Properties predicted by machine learning for materials that may not exist (not calculations)

* monoclinic CaInGaSe2S2 [C2, No. 5]: ML-r2SCAN meta-GGA E_f -1.2 eV per atom
* Sr2YBiSe5 [Cm]: ML-r2SCAN meta-GGA E_f -1.8 eV per atom